Machine-learning estimates, not calculations

At the estimated HSE06 level, the In–Cu complex (In(Zr)–Cu(i)) in monoclinic zirconium oxide in P21/c shows a binding energy (positive if they attract) (In_Zr(-1) + Cu_i(+2) → In_Zr–Cu_i(+1)) of 0.72 eV. At the ML-predicted HSE06 level, the Te–O complex (Te(O)–O(i)) in α-quartz silicon(IV) oxide in P3221 shows a binding energy (positive if they attract) (Te_O(+1) + O_i(+1) → Te_O–O_i(+2)) of 3.28 eV. At the ML-HSE06 level, Y on Zr's site next to interstitial Mn in HfZrO4 in Pc (an ordered alloy) shows a binding energy (positive if they attract) (Y_Zr(-1) + Mn_i(-1) → Y_Zr–Mn_i(-2)) of 0.02 eV. At the ML-predicted HSE06 level, Ni on Al's site next to Sn on Al's site in alpha-Al2O3 in R-3c shows a binding energy (positive if they attract) (Ni_Al(-1) + Sn_Al(0) → Ni_Al–Sn_Al(-1)) of 0.45 eV. At the ML-HSE06 level, Cl on Si's site next to In on C's site in 4H-SiC in P63mc shows a binding energy (positive if they attract) (Fermi level at mid-gap) of 2.67 eV. At the ML-estimated HSE06 level, the Cu–S complex (Cu(Si)–S(Si)) in zinc-blende SiGe in F-43m (chemically ordered alloy) shows a binding energy (positive if they attract) (Fermi level at mid-gap) of 1.14 eV. According to ML-HSE06, the La–La complex (La(Ga)–La(Ga)) in beta-gallia has a binding energy (positive if they attract) (La_Ga(0) + La_Ga(+1) → La_Ga–La_Ga(+1)) of 0.18 eV. At the ML-HSE06 level, an Y dopant on an Al site neighboring interstitial vanadium in rhombohedral lanthanum aluminum oxide in R-3c shows a binding energy (positive if they attract) (between neutral defects) of 0.35 eV. At the ML-estimated HSE06 level, the Ti–F complex (Ti(Zn)–F(i)) in indium gallium zinc oxide in P2/m (chemically ordered alloy) shows a binding energy (positive if they attract) (between neutral defects) of 3.03 eV. According to estimated HSE06, the Cl–H complex (Cl(i)–H(i)) in germanium has a binding energy (positive if they attract) (Cl_i(+1) + H_i(-1) → Cl_i–H_i(0)) of 1.39 eV. At the ML-estimated HSE06 level, Ti on Si's site next to interstitial Cr in diamond cubic Si in Fd-3m shows a binding energy (positive if they attract) (Fermi level at the conduction band's bottom) of 0.33 eV. At the ML-estimated HSE06 level, interstitial Mn next to interstitial O in bixbyite In2O3 in Ia-3 shows a binding energy (positive if they attract) (Fermi level at mid-gap) of 1.06 eV. According to ML-predicted HSE06, the C–Cl complex (C(N)–Cl(i)) in gallium mononitride has a binding energy (positive if they attract) (C_N(+3) + Cl_i(+1) → C_N–Cl_i(+4)) of 0.95 eV. According to estimated HSE06, the B–H complex (B(C)–H(i)) in cubic diamond (carbon) has a binding energy (positive if they attract) (B_C(-1) + H_i(+1) → B_C–H_i(0)) of 2.07 eV. According to ML-HSE06, W on Zn's site next to interstitial Cu in zinc-blende ZnS in F-43m has a binding energy (positive if they attract) (Fermi level at the valence band's top) of -1.1 eV. According to ML-HSE06, the S–Cu complex (S(As)–Cu(i)) in gallium monoarsenide has a binding energy (positive if they attract) (S_As(+1) + Cu_i(-1) → S_As–Cu_i(0)) of 0.66 eV. According to ML-HSE06, the Mn–N complex (Mn(Zn)–N(O)) in zinc monoxide has a binding energy (positive if they attract) (Mn_Zn(+1) + N_O(+1) → Mn_Zn–N_O(+2)) of 1.07 eV. At the ML-estimated HSE06 level, the Re–Li complex (Re(Al)–Li(i)) in aluminium nitride shows a binding energy (positive if they attract) (Re_Al(+2) + Li_i(+1) → Re_Al–Li_i(+3)) of -1.05 eV. At the surrogate HSE06 level, the N–Sc complex (N(O)–Sc(Hf)) in monoclinic hafnium dioxide shows a binding energy (positive if they attract) (N_O(+4) + Sc_Hf(-1) → N_O–Sc_Hf(+3)) of 1.47 eV. According to surrogate HSE06, Nb on W's site next to interstitial Na in 2H-WSe2 in P63/mmc has a binding energy (positive if they attract) (between neutral defects) of 1.83 eV. At the surrogate HSE06 level, the N–Ti complex (N(B)–Ti(B)) in h-boron nitride shows a binding energy (positive if they attract) (N_B(0) + Ti_B(0) → N_B–Ti_B(0)) of 1.22 eV. At the surrogate HSE06 level, the Ga–Ge complex (Ga(Ca)–Ge(Ca)) in calcium difluoride in Fm-3m shows a binding energy (positive if they attract) (Ga_Ca(+1) + Ge_Ca(0) → Ga_Ca–Ge_Ca(+1)) of 0.47 eV. At the surrogate HSE06 level, Mo on Y's site next to a vacancy of Y in cubic Y2O3 in Ia-3 shows a binding energy (positive if they attract) (Mo_Y(+1) + v_Y(-3) → Mo_Y–v_Y(-2)) of 1.14 eV. According to ML-predicted HSE06, the Sn–K complex (Sn(Ti)–K(i)) in anatase (titanium(IV) oxide) has a binding energy (positive if they attract) (Fermi level at the conduction band's bottom) of 0.03 eV. According to ML-predicted HSE06, P on Ge's site next to interstitial C in α-quartz GeO2 in P3121 has a binding energy (positive if they attract) (P_Ge(+1) + C_i(+2) → P_Ge–C_i(+3)) of -0.86 eV. At the ML-predicted HSE06 level, the Ga–Si complex (Ga(O)–Si(Sn)) in α-tin(II) oxide in P4/nmm shows a binding energy (positive if they attract) (Ga_O(+3) + Si_Sn(0) → Ga_O–Si_Sn(+3)) of 0.85 eV. At the ML-estimated HSE06 level, the Cu–Fe complex (Cu(Ti)–Fe(Ti)) in tetragonal strontium titanium oxide in I4/mcm shows a binding energy (positive if they attract) (between neutral defects) of 0.6 eV. At the ML-estimated HSE06 level, the Mo–Si complex (Mo(Ga)–Si(Sb)) in gallium(III) antimonide shows a binding energy (positive if they attract) (Fermi level at the conduction band's bottom) of -0.01 eV. At the estimated HSE06 level, Be on Ga's site next to Sc on Ga's site in CuAu-I ordered InGaAs2 in P-4m2 (an ordered alloy) shows a binding energy (positive if they attract) (Be_Ga(-1) + Sc_Ga(0) → Be_Ga–Sc_Ga(-1)) of 0.03 eV.